| Crystal | Functional | Remark | p-type Schottky barrier height [eV] |
|---|---|---|---|
| HfGa3 on α-Ga2O3(11-20) | ML-r2SCAN with HSE06 band edges | this method failed a lab check | 4.3 |
| AlGaAs2(001)/Nb6C5 interface | ML-r2SCAN with HSE06 band edges | this method failed a lab check | 1.0 |